Output of a DFT surrogate (not simulated directly):

YIr2Si (P63/mmc) was studied in ML-r²SCAN, where its resistivity ρ at 300 K equals 48 micro-ohm cm.